Surrogate-model predictions

{"formula": "face-centered cubic Ag (100) with an α-Ga (111) overlayer", "xc": "ML-r²SCAN+rVV10", "work of separation per unit area [J/m^2]": 1.89}
{"formula": "zircon-type TaBO4 (100) with a tetragonal Zr3Te (101) overlayer", "xc": "ML-r²SCAN+rVV10", "remark": "this method failed a lab check: work of separation", "work of separation per unit area [J/m^2]": 1.85}